Estimated by a model fitted to DFT

[ML-predicted r²SCAN+rVV10] cubic Laves phase YNi2(100) on SiO2(001) [P41212] (remark: this method failed a lab check: work of separation): work of separation = 4.3 J/m²
[ML-predicted r²SCAN+rVV10] cubic AuZn(100) on ε-GaSe(0001) (remark: this method failed a lab check: work of separation): work of separation = 0.5 J/m²
[ML-predicted r²SCAN+rVV10] F-43m CdS(110) on Fm-3m YN(100): work of separation = 0.7 J/m²
[ML-predicted r²SCAN+rVV10] α-Pt2Si(100) on cubic YbHg(100): work of separation = 3.4 J/m²
[ML-predicted r²SCAN+rVV10] F-43m GaAs(110) on Fm-3m KBr(110): work of separation = 0.3 J/m²
[ML-predicted r²SCAN+rVV10] hcp Er(0001) on rhombohedral Pt2Te3(0001): work of separation = 2.3 J/m²
[ML-predicted r²SCAN+rVV10] hexagonal AuSn(0001) on tetragonal Fe2B(001): work of separation = 2.9 J/m²
[ML-predicted r²SCAN+rVV10] cubic CaF2(110) on tetragonal Ba2TiSi2O8(110): work of separation = 1.3 J/m²
[ML-predicted r²SCAN+rVV10] cubic C(111) on rhombohedral Bi2Se3(0001): work of separation = 0.7 J/m²
[ML-predicted r²SCAN+rVV10] fcc Rh(111) on cubic MgAg(100): work of separation = 3.4 J/m²
[ML-predicted r²SCAN+rVV10] β-Mn-type Mo3Al2C(100) on cubic YSb(100): work of separation = 2.1 J/m²
[ML-predicted r²SCAN+rVV10] R-3m Sb(01-15) on P63/mmc Ti(0001): work of separation = 2.6 J/m²